Calculated results with some random noise added

Crystal & Space group & Case & Method & Remark & Result \\
\hline
hexagonal germania & - & complex formed by an O vacancy and substitutional Si on the Ge site & approximate HSE & - & E_b (> 0 is attractive) for neutral pair from neutral constituents -1.39 eV \\
beta-silicon nitride & - & complex formed by substitutional P on the Si site and substitutional C on the Si site & approximate HSE & - & E_b (> 0 is attractive) for C_Si⁰ + P_Si⁻ → (C_Si–P_Si)⁻ 1.55 eV \\
monoclinic HfO2 & P21/c & S on O's site next to Si on Hf's site & approximate HSE & a level of S_O–Si_Hf may be missing & E_b (> 0 is attractive) for S_O⁰ + Si_Hf⁰ → (S_O–Si_Hf)⁰ 1.97 eV \\
θ-aluminum oxide & C2/m & complex formed by substitutional Mg on the Al site and substitutional Ga on the Al site & approximate HSE & - & E_b (> 0 is attractive) for neutral pair from neutral constituents -0.24 eV \\
alpha-quartz silicon dioxide & - & complex formed by the Cu interstitial and substitutional N on the O site & approximate HSE & - & E_b (> 0 is attractive) for N_O⁰ + Cu_i²⁺ → (N_O–Cu_i)²⁺ 1.01 eV \\
cubic boron nitride & - & complex formed by substitutional Si on the B site and substitutional S on the N site & approximate HSE & - & E_b (> 0 is attractive) for S_N⁺ + Si_B⁻ → (S_N–Si_B)⁰ 0.82 eV \\
diamond cubic silicon & - & complex formed by substitutional C and substitutional Al & approximate HSE & - & E_b (> 0 is attractive) for E_F = E_v + E_g/2 0.35 eV \\
monoclinic IGZO & P2/m & complex formed by an In vacancy and substitutional N on the O site, ordered mixed crystal & approximate HSE & the host may rearrange around v_In(0) & E_b (> 0 is attractive) for N_O⁺ + V_In⁰ → (N_O–V_In)⁺ 4.96 eV \\
m-zirconium dioxide & - & complex formed by substitutional Sc on the Zr site and substitutional Ga on the Zr site & approximate HSE & - & E_b (> 0 is attractive) for E_F = E_v + E_g/2 -0.3 eV \\
ZB indium(III) phosphide & - & complex formed by P on the In site and substitutional N on the P site & approximate HSE & - & E_b (> 0 is attractive) for N_P⁰ + P_In⁰ → (N_P–P_In)⁰ 0.75 eV \\
cubic diamond (carbon) & - & complex formed by substitutional Be and substitutional As & approximate HSE & - & E_b (> 0 is attractive) for As_C⁺ + Be_C⁻ → (As_C–Be_C)⁰ 2.32 eV \\
β-gallium(III) oxide & - & complex formed by substitutional Mg on the Ga site and substitutional Be on the Ga site & approximate HSE & the host may rearrange around Be_Ga–Mg_Ga(+1) & E_b (> 0 is attractive) for Be_Ga⁺ + Mg_Ga⁰ → (Be_Ga–Mg_Ga)⁺ 0.92 eV \\
bixbyite indium(III) oxide & - & complex formed by substitutional Hf on the In site and substitutional F on the O site & approximate HSE & - & E_b (> 0 is attractive) for E_F = E_v + E_g/2 -0.46 eV \\
2H-tungsten diselenide & - & complex formed by substitutional Ta on the W site and substitutional N on the Se site & approximate HSE & - & E_b (> 0 is attractive) for E_F = E_v + E_g/2 -0.15 eV \\
zinc-blende GaAs & F-43m & Si on Ga's site next to Si on Ga's site & approximate HSE & - & E_b (> 0 is attractive) for Si_Ga⁺ + Si_Ga⁺ → (Si_Ga–Si_Ga)²⁺ -0.41 eV \\
4H-silicon carbide & - & complex formed by the H interstitial and substitutional P on the C site & approximate HSE & - & E_b (> 0 is attractive) for E_F = E_v + E_g/2 0.58 eV \\
zincite (zinc(II) oxide) & - & complex formed by an O vacancy and substitutional N on the O site & approximate HSE & - & E_b (> 0 is attractive) for N_O⁻ + V_O⁰ → (N_O–V_O)⁻ 0.23 eV \\
monoclinic ordered Hf0.5Zr0.5O2 & Pc & complex formed by substitutional Mg on the Hf site and substitutional Al on the Hf site, ordered mixed crystal & approximate HSE & the host may rearrange around Al_Hf–Mg_Hf(0); the host may rearrange around Mg_Hf(0) & E_b (> 0 is attractive) for neutral pair from neutral constituents 1.42 eV \\